Values estimated by a neural network (not simulated directly).

At the ML-r2SCAN with hybrid band edges level, P0.8B0.2O2.3 on a GaN substrate (remark: a learned potential made the glass; this method failed a lab check) shows a barrier height for electrons going from GaN to P0.8B0.2O2.3 of 4.89 eV.
According to ML-HSE06, a silicon-site vacancy in GaSiSe3 (P-31m) (remark: further charges may be stable) has a donor level (0/+) above E_v of 0.78 eV.
According to ML-r2SCAN, Ga3Pt2Sc3 (P-62m) has a Drude plasma frequency of 4.43 eV.
At the ML-r2SCAN level, KSc4B6O2 (P-3m1) shows a modulus of elasticity in shear of 118 GPa.
At the ML-r2SCAN level, Zn2Ta5Si (I4/mcm) shows a Drude plasma frequency of 2.90 eV.
According to ML-r2SCAN, In9Ni2Rb (P6/mmm) has an estimated band-gap energy of 0.00 eV.
According to ML-rev-vdW-DF2, BiIn2BaAs (Pnma) has an enthalpy of formation of -0.50 eV/atom.
According to ML-r2SCAN, a largely disordered LaTa gate on Al2O3 (remark: a learned potential made the glass) has a work of separation with slabs frozen at the interface geometry of 3.59 J m⁻².
According to ML-r2SCAN+rVV10 with HSE06 band edges, RuB2(001) deposited on K2MgH4(001), coincidence cell 2 (remark: this method failed a lab check) has an electron Schottky barrier of 1.07 eV.
At the ML-r2SCAN+rVV10 level, Sc3KO5 (Cmcm) shows a modulus of elasticity in shear of 61 GPa.
According to ML-r2SCAN, the (111) surface of HfO2 (Fd-3m) has a surface energy γ of 0.80 J m⁻².
According to ML-r2SCAN+rVV10, a-TiLaOx (Ti:La = 87:13) (remark: a learned potential made the glass) has an elastic modulus of 117 GPa.
At the ML-HSE06 level, a-Ge–Si–Te–S (31 at.% Ge, 18 at.% Si, 7 at.% Te and 44 at.% S) (remark: a learned potential made the glass) shows an estimated band gap excluding tail states of 2.17 eV.
According to ML-GW (G0W0@HSE06), La12Bi3SbO28 (C2/m) has an estimated band-gap energy of 3.78 eV.
According to ML-r2SCAN, Ru2Si deposited on InAlAs2(001) has an interfacial energy σ of 1.11 J m⁻².
According to ML-r2SCAN+U+rVV10, Fe3S2H5 (Imm2) has a bulk elastic modulus of 38.8 GPa.
At the ML-r2SCAN+rVV10 with HSE06 band edges level, Ag3Sn(021) deposited on Te(10-10) (remark: this method failed a lab check) shows an electron Schottky barrier of 0.21 eV.
According to ML-r2SCAN+rVV10, a film of RbTbS2(10-14) on Ag3PS4(100) (remark: this method failed a lab check) has an interface separation energy of 0.62 J m⁻².
At the ML-r2SCAN+D3 level, a-Ga–Ge–Si–Se (9 at.% Ga, 16 at.% Ge, 14 at.% Si and 61 at.% Se) (remark: a learned potential made the glass) shows an energy of formation per atom of -0.35 eV/atom.
According to ML-r2SCAN, Ce3Y13O23 (P1) has an estimated band-gap energy of 0.39 eV.
At the ML model of the study of adsorption in HSE06 (starting from r2SCAN's structures) level, a (112) slab of Co2CrB4 (Immm) shows an adsorption energy E_ads of O at the HSE06 level of -0.59 eV.
According to ML-HSE06, MoCa2BaN4 (Pmn21) has an estimated band-gap energy of 3.42 eV.
According to ML-r2SCAN, SnZn23Zr6 (Fm-3m) has a Drude plasma frequency of 2.85 eV.
At the ML-r2SCAN level, a (111) slab of Bi2GaInAu4 (P2/m) shows a surface energy γ of 0.50 J m⁻².
At the ML-r2SCAN level, a (010) slab of ZnRb2F4 (Pnma) (from the bulk band edges) shows an ionization energy of 7.57 eV.
According to ML-r2SCAN+rVV10, C27H24FeN2 (P1) has an electron effective mass of 8.6 m₀.
At the ML-r2SCANh level, a neutral sulfur-site vacancy in W2Si3As3S4 (P-6) (S-rich chemical potentials) shows a defect formation energy of 3.57 eV.
According to ML-r2SCAN+rVV10 with HSE06 band edges, antimony incorporated on the tellurium sublattice in CdErCsTe3 (Cmcm) (at the allowed chemical potentials that minimize its formation energy) (remark: further charges may be stable) has a defect formation energy with E_F halfway between the VBM and CBM of 0.53 eV.
At the ML-r2SCAN+U+rVV10 level, SiMo2O8 (P-1) shows a bulk elastic modulus of 59 GPa.
According to ML-r2SCAN, Ir5Cu2BeMn3 (Cmmm) has an estimated band-gap energy of 0.00 eV.
At the ML-r2SCAN with HSE06's shift level, a-Zn0.61Nb0.16Ge0.14Si0.09Ox (remark: a learned potential made the glass; this method failed a lab check) shows an estimated optical band gap (Tauc) of 3.92 eV.
At the ML-r2SCAN and HSE06 level, TaBa2O5 (Pnma) shows an ε_s of 20.7.